Approximate values: calculated results with some random noise added.

Turning to the Nb-S pair (Nb(Hf)–S(O)) in m-hafnium oxide (remark: a level of Nb_Hf–S_O may be missing), the approximate HSE06 hybrid DFT metastable transition level below conduction band (+5/+4) amounts to about 3.5 eV.
Next is the Al-C pair (Al(Zr)–C(O)) in ordered Hf0.5Zr0.5O2 (#7, an ordered alloy), where approximate HSE06 hybrid DFT puts the metastable transition level below conduction band (+3/+2) at about 2.76 eV.
The approximate HSE06 hybrid DFT prediction for the metastable transition level below conduction band (0/-1) of Ba on Hf's site next to Ti on Hf's site in monoclinic HfO2 (P21/c) (remark: the host may rearrange around Ba_Hf–Ti_Hf(0)) is 4.3 eV.
Property: metastable transition level below conduction band (+1/0); system: the N-Zn pair (N(O)–Zn(In)) in bixbyite indium oxide; approximate HSE06 hybrid DFT value: 0.46 eV.
Applied to C on O's site next to Lu on Hf's site in monoclinic HfO2 (P21/c), approximate HSE06 hybrid DFT gives the metastable transition level below conduction band (0/-1) as 2.00 eV.
Approximate HSE06 hybrid DFT puts the metastable transition level below conduction band (+4/+3) for the N-H pair (N(O)–H(i)) in hafnon (hafnium silicate) at about 6.31 eV.
Turning to the C-F pair (C(O)–F(O)) in monoclinic zirconia (#14), the approximate HSE06 hybrid DFT metastable transition level below conduction band (+5/+4) amounts to about 3.17 eV.
For the metastable transition level below conduction band (-1/-2) of the N-vacancy pair (N(O)–V(Al)) in α-alumina (remark: N_O–v_Al can rearrange into a lower defect), approximate HSE06 hybrid DFT yields 5.26 eV.
Note that the approximate HSE06 hybrid DFT metastable transition level below conduction band (-1/-2) for the Al-vacancy pair (Al(La)–V(La)) in hexagonal lanthanum oxide (remark: the host may rearrange around Al_La–v_La(-1); Al_La–v_La can rearrange into a lower defect) is 2.8 eV.
Next is the C-La pair (C(O)–La(Hf)) in ordered Hf0.5Zr0.5O2 (#7, an ordered alloy), where approximate HSE06 hybrid DFT puts the metastable transition level below conduction band (0/-1) at 2.35 eV.
Approximate HSE06 hybrid DFT | the Al-vacancy pair (Al(Zn)–V(O)) in wurtzite zinc oxide | metastable transition level below conduction band (+3/+2) | about 0.33 eV
The approximate HSE06 hybrid DFT prediction for the metastable transition level below conduction band (-1/-2) of the As-B pair (As(Si)–B(Si)) in α-quartz silica (#154) (remark: the host may rearrange around As_Si–B_Si(-2)) is 2.49 eV.
With the approximate HSE06 hybrid DFT functional, the metastable transition level below conduction band (+2/+1) for F on O's site next to interstitial H in MgO (Fm-3m) works out to 1.9 eV.
Within approximate HSE06 hybrid DFT, the metastable transition level below conduction band (+1/0) for a vacancy on the O sublattice in wurtzite zinc oxide comes to about 0.7 eV.
Entry for the N-N pair (N(O)–N(O)) in cubic yttrium oxide (#206): approximate HSE06 hybrid DFT metastable transition level below conduction band (0/-1) = about 1.91 eV.
